ML estimates for real and hypothetical materials (not calculations).

We ran ML-HSE06 on Zn2Ge3Te5 (space group #160) and found that its estimated band-gap energy is 1.23 eV.